crystal	functional	remark	result
amorphous Ge23Sb30Te47	ML-r²SCAN+rVV10	a learned potential made the glass	energy of formation 0.06 eV per atom
film of gold (111) on litharge-type tin monoxide (001)	ML-r²SCAN+rVV10	this method failed a lab check	W_sep 1.11 J/m^2
HfRh in contact with germanium (100)	ML-r²SCAN with HSE06 band edges	this method failed a lab check	electron Schottky barrier 0.48 eV
potassium tantalate/LaGaxSc1−xO3 (x = 0.5) heterojunction on a (001) LaGa0.5Sc0.5O3 substrate	an ML model of a dielectric-dependent hybrid+SOC	this method failed a lab check	valence band offset of KTaO3 with respect to LaGa0.5Sc0.5O3 -0.07 eV